Estimates only: a machine-learned model predicted what each named method would give, and no value below is a calculation or measurement. Some random noise has been added.

If you need the segregation energy (dopant energy at the best interface site minus that inside the semiconductor) for an extra vanadium atom between lattice sites located at the Ge(110)/Nb3Ge boundary (remark: an idealized interface), ML-predicted r2SCAN gives -3.9 eV.
ML-predicted r2SCAN predicts the dopant segregation energy (positive if the dopant prefers the semiconductor interior to every interface site) for B occupying one Si site sitting between the V3Si film and the SiGe(001) surface (remark: an idealized interface) to be -1.9 eV.
The best-site segregation energy obtained with ML-predicted r2SCAN for the B_Si substitutional defect at the interface of SiGe(001) with an overlayer of Nb (remark: an idealized interface) is -1.2 eV.
For the bulk-to-interface segregation energy of Bi substituting for Si placed at the Y2C-on-Si(001) interface (remark: an idealized interface), ML-predicted r2SCAN yields about -1.1 eV.
The ML-predicted r2SCAN data give the interface segregation energy for an interface between Co and Si(001) containing the Mg_Si substitutional defect (remark: an idealized interface) as -3.0 eV.
The value we adopt for the ML-predicted r2SCAN bulk-to-interface segregation energy of Sb substituting for Ge at the plane of contact between Ti5Si3 and Ge(110) (remark: an idealized interface) is about -0.7 eV.
The entry for F at an interstitial site in the interfacial region of TaB2 (AlB2 type)/Si(001) (remark: an idealized interface) records the ML-predicted r2SCAN dopant segregation energy (positive if the dopant prefers the semiconductor interior to every interface site) as -1.82 eV.
ML-predicted r2SCAN puts the dopant segregation energy (positive if the dopant prefers the semiconductor interior to every interface site) for Bi at a site normally held by Si at the buried interface of VGe2-covered Si(001) (remark: an idealized interface) at about -1.2 eV.
Here the dopant segregation energy (best interface site relative to the semiconductor interior, negative if the interface is preferred) for the CaSi/Ge(001) heterointerface hosting the Mn_i defect (remark: an idealized interface) is given by ML-predicted r2SCAN as -2.40 eV.
For reference, the ML-predicted r2SCAN dopant segregation energy (best interface site relative to the semiconductor interior, negative if the interface is preferred) for a single Ga atom replacing Ge at the boundary between Ge(110) and a film of MoSi2 (remark: an idealized interface) is about -0.02 eV.
[ML-predicted r2SCAN] The dopant segregation energy for a single Zn atom replacing Si in the interfacial region of Nb/SiGe(001) (remark: an idealized interface) is -1.5 eV.
For interstitial Zn at the boundary between Ge(001) and a film of Mo3Ge (A15) (remark: an idealized interface), the interface segregation energy expected from ML-predicted r2SCAN is -2.4 eV.
The ML-predicted r2SCAN functional places the bulk-to-interface transfer energy (dopant energy at the best interface site minus that in the semiconductor) for an extra Ti atom between lattice sites at the boundary between SiGe(001) and a film of CoSi2 (remark: an idealized interface) at -3.5 eV.
Property: energy of segregation (dopant at the optimal interface site minus dopant in the semiconductor); system: S at an interstitial site in the interfacial region of Ca5Ge3/SiGe(001) (remark: an idealized interface); ML-predicted r2SCAN value: about -4.4 eV.
